Estimates from a network trained on simulations for materials that may not exist (not simulated directly).

ML-HSE06 + SOC gives the InGaAs (In content 87.5%)–Zn₀.₇₅Mg₀.₂₅Se₀.₃₁₂₅Te₀.₆₈₇₅ heterointerface, (001) orientation, at the in-plane lattice constant of In₀.₂₅Al₀.₇₅As (remark: this method failed a lab check) a barrier height for holes going from In₀.₈₇₅Ga₀.₁₂₅As to Zn₀.₇₅Mg₀.₂₅Se₀.₃₁₂₅Te₀.₆₈₇₅ of 0.4 eV.

ML-r2SCAN predicts that the V–Pd exchange defect in V₃PdO (P4̄m2) (charge: 0) has a formation energy of a close antisite pair of 1.4 eV.

ML-r2SCAN predicts that ZnAl₂S₄ (P4̄2m) has a r2SCAN-calculated ε_inf of 4.8.

ML-r2SCAN+rVV10 with HSE06 band edges gives the polar orthorhombic hafnia-type HfO₂ (100)/Ga (010) interface a φ_Bn of 1.8 eV.

ML-r2SCAN with HSE06 band edges gives Ti3Cu4 on AlGaN2(000-1) (remark: this method failed a lab check) a φ_Bn of 1.4 eV.

ML-r2SCAN+rVV10 gives Pr₂OCl₃ (C2/m) a mean κ_lat at 300 K with no phonon–isotope scattering (r2SCAN phonon BTE) of 4 W/(m K).

ML-r2SCAN+rVV10 with HSE06 band edges gives cubic PdGa (100) on an orthorhombic CdP₂ (110) substrate (remark: this method failed a lab check) a φ_Bn of 1.2 eV.

ML-HSE06 predicts that Pb₅Ac₂S₈ (Cmcm) has an estimated electronic band gap of 1.7 eV.

ML-r2SCAN predicts that AlAsTe (Pcca) has an incompressibility of 17 GPa.

ML-r2SCAN gives HfNbO3N (P-1) a CBM effective mass of 1.8 mₑ.

ML-r2SCAN gives Ir in dilute solid solution in Cu a solution energy relative to the elemental solute of 0.3 eV.

ML-HSE06 gives B₂₅C₆N₂₅ (011̄4) (P3m1) (from the bulk band edges) an ionisation energy of 5.9 eV.